Machine-learning estimates, not calculations

- quartz (SiO2) (P3221), Cu_i-O_i complex: ML-predicted HSE06 (remark: shallow levels aren't counted) transition level for +2/+1 relative to the VBM 0.74 eV
- baddeleyite-type HfO2, Be_i-C_i complex: surrogate HSE06 (remark: shallow levels aren't counted) +6/+2 charge-state transition energy above the VBM 2.36 eV
- c-Si, one Cu atom in an interstitial position and F at an interstitial site side by side: ML-estimated HSE06 (remark: shallow levels aren't counted) (+2/0) level measured from the valence band maximum 0.27 eV